Approximate values from a learned model for known or invented materials (not first-principles results)

formula  symmetry  system  functional  result
hexagonal intermetallic CaPt$_2$Au$_3$  P6/mmm, #191  -  ML-r2SCAN  interband imaginary permittivity ε″ at 5 eV 4.90
ZrTi7N8  Fm-3m  neutral Ti vacancy, Ti-rich  ML-r2SCAN  unrelaxed formation energy E$_f$ 3.72 eV
monoclinic LaAl$_4$In$_6$Bi$_4$Pt$_2$  C2, #5  -  ML-r2SCAN  shear wave velocity 1.72 km/s
monoclinic cesium sodium zinc hydride (CsNaZnH$_4$)  P2$_1$/m, #11  -  ML-r2SCAN  spin-orbit-corrected formation energy per atom -0.27 eV atom⁻¹
tetragonal scandium manganese cobalt oxide (ScMn$_7$Co$_2$O$_{19}$)  I$\bar{4}$2d, #122  -  ML-r2SCAN+U  estimated hydrostatic deformation potential of the gap (dE_g/dlnV) -0.57 eV
tetragonal Zn$_2$Ni$_4$Ir$_3$Pd$_4$Rh$_3$  P4/mmm, #123  -  ML-r2SCAN  transport spin polarization P$_t$ 6 %
rhombohedral Zn$_2$CrP$_3$O$_8$  R$\bar{3}$, #148  for T = 300 K  ML-r2SCAN+U  lattice thermal diffusivity α$_L$ 1.59 mm²/s
hexagonal intermetallic CaMg$_2$Ga$_6$  P6/mmm, #191  -  ML-r2SCAN  interband imaginary permittivity ε″ at 2 eV 31.6
orthorhombic calcium bismuth indium sulfide (Ca$_2$BiInS$_5$)  Cmc2$_1$, #36  -  ML-r2SCAN+rVV10 and r2SCAN  sum of IR intensities 4838 km/mol
rhombohedral Si$_2$Sb$_2$Pd$_{31}$  R3m, #160  -  ML-r2SCAN  interband imaginary permittivity ε″ at 1.25 eV 37.1
hexagonal intermetallic CaY$_2$Ag$_6$  P6/mmm, #191  -  ML-r2SCAN  abs. cross section per particle volume (small sphere in water, 400–700 nm) 36.8 μm²/μm³
orthorhombic intermetallic Zr$_3$Mg$_5$  Cmmm, #65  -  ML-r2SCAN  interband imaginary permittivity ε″ at 0.5 eV 64